Estimated by a model fitted to DFT

cubic CdTe (110) on a γ-AgI (110) substrate
functional: ML-estimated r2SCAN+rVV10
W_sep: 0.57 J m⁻²

cubic TaIr3 (111) on a L12 NbIr3 (100) substrate
functional: ML-estimated r2SCAN+rVV10
W_sep: 5.81 J m⁻²

cubic SrHg (111) on a bcc V (110) substrate
functional: ML-estimated r2SCAN+rVV10
W_sep: 2.14 J m⁻²

K (110)/CaO (110) (rock salt structure)
functional: ML-estimated r2SCAN+rVV10
remark: this method failed a lab check: a work of adhesion's change between two substrates
W_sep: 0.63 J m⁻²

cubic ThN (111) on a hexagonal Pd2Si (11-21) substrate
functional: ML-estimated r2SCAN+rVV10
W_sep: 3.44 J m⁻²

orthorhombic CaTi2O4 (001) on a cubic ZrC (100) substrate
functional: ML-estimated r2SCAN+rVV10
W_sep: 1.26 J m⁻²

P21/m Pt6Si5(001) on Fm-3m PbS(111)
functional: ML-estimated r2SCAN+rVV10
remark: this method failed a lab check: work of separation
W_sep: 0.84 J m⁻²

β-Mo2N (001) on a CrB-type NiB (111) substrate
functional: ML-estimated r2SCAN+rVV10
W_sep: 3.23 J m⁻²

P63/mmc TiSe(10-10) on P4/mmm SrNb4O6(001)
functional: ML-estimated r2SCAN+rVV10
W_sep: 0.81 J m⁻²

tetragonal Zr3Te (110) on a fcc Pd (110) substrate
functional: ML-estimated r2SCAN+rVV10
W_sep: 5.63 J m⁻²

cubic Cs2GeF6 (110) on a cubic BP (110) substrate
functional: ML-estimated r2SCAN+rVV10
W_sep: 0.43 J m⁻²

L12 VIr3 (100) on a monoclinic LaNbO4 (110) substrate
functional: ML-estimated r2SCAN+rVV10
remark: this method failed a lab check: work of separation
W_sep: 1.42 J m⁻²